## 4H-SiC with a B₀.₇La₀.₃O₁.₂₉N₀.₁₄ overlayer
ML-r²SCAN with hybrid band edges results
remark: a learned potential made the glass; this method failed a lab check
conduction band offset of B₀.₇La₀.₃O₁.₂₉N₀.₁₄ with respect to 4H-SiC: 2.0 eV

## 4H-SiC with a Sr₀.₆Ti₀.₄O₁.₄ overlayer
ML-r²SCAN with hybrid band edges results
remark: a learned potential made the glass; this method failed a lab check
conduction band offset of Sr₀.₆Ti₀.₄O₁.₄ with respect to 4H-SiC: 0.1 eV

## 4H-SiC with a Zr₀.₂Hf₀.₈O₂ overlayer
ML-r²SCAN with hybrid band edges results
remark: a learned potential made the glass; this method failed a lab check
conduction band offset of Hf₀.₈Zr₀.₂O₂ with respect to 4H-SiC: 0.8 eV

## GaP with a Ga₀.₉Sr₀.₁O₁.₄₅ overlayer
ML-r²SCAN with hybrid band edges results
remark: a learned potential made the glass; this method failed a lab check
conduction band offset of Ga₀.₉Sr₀.₁O₁.₄₅ with respect to GaP: -0.3 eV